# Output of a DFT surrogate for possibly hypothetical materials

According to ML-r2SCAN and r2SCAN+rVV10, CaBa<sub>3</sub>Te<sub>2</sub>S<sub>2</sub> in P1, triclinic has a static dielectric constant of 12.9. At the ML-DFT (r2SCAN) level, ScLiNaF<sub>5</sub> in C2/c, monoclinic shows a static dielectric constant of 7.4. At the ML-r2SCAN and r2SCAN+rVV10 level, SnSrBa<sub>2</sub>Se<sub>4</sub> in P2/m, monoclinic shows a static dielectric constant of 32.9. According to ML-r2SCANh, W<sub>4</sub>Ca<sub>7</sub>O<sub>19</sub> in C2/m, monoclinic has a static dielectric constant of 42.3. According to ML-r2SCAN+U and HSE06, Co2InAlO6 in Fdd2 has a static dielectric constant of 10.7. According to ML-r2SCAN+U and HSE06, ScFe2O4 in Pm has a static dielectric constant of 24.6. At the ML-DFT (r2SCAN) level, NaSm3SnS7 in Cc shows a static dielectric constant of 16.3. According to ML-r2SCANh, Ga<sub>4</sub>MgO<sub>7</sub> in C2/c, monoclinic has a static dielectric constant of 9.1.